ML estimates for possibly hypothetical materials

* K2 Na2 Nd4 O13 Ta2 (C2/c, No. 15): ML-r2SCAN meta-GGA CBM effective mass 3.1 mₑ
* C6 F5 Fe2 N2 O1 Se8 (C2, No. 5): ML-HSE06 hybrid DFT CBM effective mass 8.5 mₑ
* O7 Ta2 V1 (Cmmm, No. 65): ML-r2SCAN+U CBM effective mass 1.38 mₑ
* Ba2 C3 Li2 O9 (P2<sub>1</sub>/m, No. 11): ML-r2SCAN meta-GGA CBM effective mass 1.77 mₑ